Properties predicted by machine learning for real and hypothetical materials:

compound & space group & system & functional & remark & acceptor ionization energy (0/−) [eV] \\
\hline
quartz-type aluminum arsenate & - & interstitial H atom ($\mathrm{H_{i}}$) & ML-r2SCAN with HSE06 band edges & further charges may be stable & 4.4 \\
NaGaSe2 & I-42d & Se on Ga's site & ML-DFT-HSE06 & further charges may be stable & 1.3 \\